formula	space group	system	method	remark	result
AgNbO$_{3}$/Sr$_{x}$Pb$_{1-x}$HfO$_{3}$ (x = 0.5) heterojunction on GdScO$_{3}$(001)	-	-	an ML model of a dielectric-dependent hybrid+SOC	this method failed a lab check	valence-band offset (first layer minus the second layer) -0.11 eV
amorphous S74Al13La13 oxynitride with 34% N	-	-	ML-HSE06	a learned potential made the glass	predicted bandgap energy with band tails included 4.13 eV
Im-3m Nb(100) on R-3m CdCl2(0001), fit 2	-	-	ML-r2SCAN+rVV10	this method failed a lab check	interface separation energy 1.14 J/m2
iridium containing dissolved iodine at 550 kelvin	-	-	ML-r²SCAN	-	Gibbs energy of GB segregation -1.81 eV
scandium manganese molybdenum oxide (Sc$_{16}$Mn$_{9}$Mo$_{3}$O$_{48}$)	Pmn2$_{1}$	-	ML-r²SCAN	-	direction-averaged phonon thermal conductivity of the isotopically pure crystal at 300 K from the Boltzmann transport equation with r2SCAN 4.3 W/(m·K)
lithium cobalt tin oxide (Li$_{2}$CoSnO$_{4}$)	C2	-	ML-r2SCAN+U and HSE06	-	electronic dielectric constant 3.72
GeSi2As3	C2/m	Te on As's site	ML-r2SCAN+rVV10 with HSE06 band edges	further charges may be stable	charge-state transition level (+1/0) referenced to the VBM 1.14 eV
amorphous tellurium lead oxide (Pb/(Te+Pb) = 0.37)	-	-	ML-r2SCAN with HSE06's shift	a learned potential made the glass; this method failed a lab check	predicted band gap energy by the Tauc method 3.52 eV
I-42d CuAlSe2(110) on Immm CsO(011)	-	-	ML-r2SCAN+rVV10 with HSE06 band edges	-	valence-band offset (film minus the substrate) -1.17 eV
Pb(111)/YF$_{3}$(001) stack	-	-	ML-r2SCAN+rVV10 with HSE06 band edges	-	electron injection barrier 4.16 eV
bismuth silver sulfide (BiAgS$_{2}$)	Pnma	-	ML-r2SCAN+D4	-	bulk elastic modulus 45.1 GPa
ytterbium (Yb)	P6$_{3}$/mmc	isolated Co impurity	ML-r²SCAN	-	E$_{sol}$ relative to the pure solute element 1.14 eV